Formula & Method & Remark & Φ$_{m}$,eff [eV] \\
\hline
SiO$_{2}$ covered by largely disordered Hf$_{3}$Ca & ML-r2SCAN & a learned potential made the glass; this method failed a lab check & 3.15 \\